compound	space group	system	method	remark	result
diiron triselenide (Fe2Se3)	R-3c	Sb replacing Se	ML-r2SCAN with HSE06 band edges	further charges may be stable	transition level above valence band (+1/0) 0.39 eV
yttrium orthotantalate (YTaO4)	I41/a	N replacing O	ML-r2SCAN with HSE06 band edges	further charges may be stable	transition level above valence band (0/-1) 1.99 eV
Ba1 Ge1 K2 Se4	I-42m	(110) surface	ML-DFT-r2SCAN	-	surface energy 0.30 J/m²
Co2 Mg2 Si1	P4/mbm	-	ML-DFT-r2SCAN	-	bulk modulus 93 GPa
SnS2 (0001) [P-3m1]/InP (111)B [F-43m] heterojunction	-	-	ML-r2SCAN+rVV10 with HSE06 band edges	-	valence offset (film less substrate) -1.69 eV
Ag1 Ga5 S8	F-43m	-	ML-DFT-PBEsol	-	shear modulus 27.4 GPa
Hf2 N4 Pb3 Zr4	P63/mmc	(0001) surface	ML-DFT-r2SCAN	-	surface energy 0.15 J/m²
Cu4 Pt5 W1	P4/mmm	(114) surface	ML-RPBE	-	work function 4.99 eV
InxAl1−xP (x = 0.875)–In0.9375Ga0.0625P0.9375Sb0.0625 heterointerface on InP(110)	-	-	ML-HSE06 with spin–orbit coupling	this method failed a lab check	electron barrier from the first layer into the second -0.17 eV
Ba3 Ga1 Ge3	Imm2	-	ML-DFT-r2SCAN	-	bulk modulus 36.7 GPa
film of NaH (100) [Fm-3m] on Pd (110) [Fm-3m], coincidence cell 3	-	-	ML-r2SCAN+rVV10	this method failed a lab check	work of separation 1.94 J/m²
Cr2 N1 Sn1	C2221	-	ML-DFT-r2SCAN	-	energy of formation -0.25 eV per atom
amorphous Al86Mg14 oxide	-	-	ML-DFT-r2SCAN	a learned potential made the glass	static dielectric constant 8.6
Ac2 Fe3 H24 Mg6	R-3m	-	ML-DFT-r2SCAN	without LO-TO splitting	top optical phonon 1882 cm⁻¹
AlAs–Zn0.1875Mg0.8125S0.5625Te0.4375 heterointerface on AlAs0.8125P0.1875(110)	-	-	ML-HSE06 with spin–orbit coupling	this method failed a lab check	hole barrier from the first layer into the second 0.32 eV
Ge6 S7 Se1 Sn2	P21/c	-	ML-r2SCANh	without LO-TO splitting	top optical phonon 342 cm⁻¹
Au1 B48 Mn3 Nb1 Si8	Pm	-	ML-DFT-r2SCAN	-	estimated band gap 0.00 eV
SrHfxTi1−xO3 (x = 0.5)–PbHfO3 heterointerface on SrHfO3(001)	-	-	an ML model of a dielectric-dependent hybrid with spin–orbit coupling	this method failed a lab check	electron barrier from the first layer into the second -0.14 eV
Ti10Ga3PdO24	P3m1	(11-20) surface	ML-DFT-r2SCAN	-	surface energy 1.15 J/m²
Cu7 O20 Ta3	P2/m	-	ML-r2SCAN+U	-	energy of formation -1.35 eV per atom
O12 Tl2 W3	C2/c	-	ML-r2SCAN+U	-	mean electron mass 1.57 electron masses
Ba5 O4 Te1	Cmmm	(010) surface	ML-DFT-r2SCAN	-	surface energy 0.31 J/m²
Bi4 Rh7 S4	C2/m	neutral S vacancy defect, S-rich	ML-DFT-r2SCAN	-	defect formation energy 2.40 eV
Cu1 Pd5 Te1	P4/mmm	-	ML-DFT-r2SCAN	-	plasma frequency 4.37 eV